Machine-learning estimates, not calculations

Sc replacing Hf complexed with Fe at an interstitial site (Sc(Hf)–Fe(i)) in m-hafnium oxide was studied in estimated hybrid DFT (HSE06), where its binding energy of the complex (positive means attraction) for Sc(Hf)^- + Fe(i)^2+ ⇌ (Sc(Hf)–Fe(i))^+ equals 0.86 eV.
Within estimated hybrid DFT (HSE06), Ti on C's site next to interstitial Cu in 3C-SiC (F-43m) is found to have a binding energy of the complex (positive means attraction) for E_F at the CBM of 0.67 eV.